Estimates, from a fitted model

# ML-estimated heat of formation [eV/atom]; ML-estimated compression modulus [GPa]; ML-estimated Debye temperature Θ_D [K]
CdMo3O12Zr | -2.24, 53, 313
F₃NaSr | -3.70, 55, 391
Br₁₂Fe₂K₂Os | -0.88, 12.6, 125
CoO₆SSr₂ | -2.42, 99, 404
Ca₃Nb₂NiO₉ | -2.97, 154, 536
Co₅Fe₆O₂₀Sb₄ | -1.57, 160, 450
ErGa₁.₁₆₉Si₀.₅₀₁ | -0.73, 90, 328
Gd2FeSn | -0.52, 60, 223
Dy₅Sr | 0.01, 28.8, 155
Pr3AuSO9 | -2.65, 95, 321
In₆SiTe₁₁ | -0.39, 25.9, 159
cesium ozonide (I4/mcm) | -0.68, 16.1, 153
GeMgPt₂S₄ | -0.71, 81, 260
Ca₂F₆Mg | -4.12, 81, 492
CrH₃S₃ | -0.44, 24.1, 322
Pt3Sn7 | -0.48, 111, 211